| Formula | Space group | Theory | Predicted E_gap [eV] |
|---|---|---|---|
| C20H12PtN2O4 | C2/c | ML-hybrid DFT (HSE06) | 2.75 |
| C5H11NO | P21 | ML-hybrid DFT (HSE06) | 6.87 |
| Ca4Zn3Cd2Hg3O12 | P-1 | ML-DD-r2SCANH with spin-orbit coupling | 3.18 |
| Cl12 Pt1 Rb1 Sr2 Y1 | P-1 | ML-hybrid DFT (HSE06) | 3.55 |
| BaMnF6 | R-3m | ML-hybrid DFT (HSE06) | 5.29 |
| Br4 F2 Os1 Tl2 | C2221 | ML-hybrid DFT (HSE06) | 1.68 |
| Li2BeZnAs2O8 | P21 | ML-DD-RSH-CAM with spin-orbit coupling | 8.35 |
| Ge2 Hf3 O15 Sr5 | C2/c | ML-hybrid DFT (HSE06) | 5.76 |
| Np3Ga6Fe6Cl34 | C2 | ML-hybrid DFT (HSE06) | 1.98 |
| ordered Al0.75Ga0.25Sb0.5P0.5 | I-42d | ML-DD-r2SCANH with spin-orbit coupling | 1.61 |
| Al1 Hg1 P1 Se1 | Pca21 | ML-hybrid DFT (HSE06) | 1.96 |
| BF3 (boron trifluoride) | P63/m | ML-hybrid DFT (HSE06) | 10.48 |
| Ca2HfRh4As3 | P-4m2 | ML-hybrid DFT (HSE06) | 0.00 |
| Ir1 Mn1 O6 Y2 | Cm | ML-hybrid DFT (HSE06) | 1.22 |
| As4 Cd1 Ge1 In1 O12 | P-3 | ML-hybrid DFT (HSE06) | 1.90 |
| Ba2 F6 Ni1 | P-3m1 | ML-hybrid DFT (HSE06) | 6.58 |
| In1 Na1 S4 Si1 | I-4 | ML-hybrid DFT (HSE06) | 3.84 |
| Bi1 Br3 O3 Sr3 | Pnma | ML-hybrid DFT (HSE06) | 5.09 |
| In2 Mg1 Se3 | P3m1 | ML-hybrid DFT (HSE06) | 1.03 |
| La3IrAl3 | C2/m | ML-hybrid DFT (HSE06) | 0.00 |
| Ag1 In1 Se3 Zn1 | Cm | ML-GW (G0W0@HSE06) | 1.27 |
| Ni2OF2 | Ibam | ML-hybrid DFT (HSE06) | 4.62 |
| F6 K5 Rb1 | C2/m | ML-hybrid DFT (HSE06) | 8.16 |
| Al2 Br3 P1 | I-42d | ML-hybrid DFT (HSE06) | 3.78 |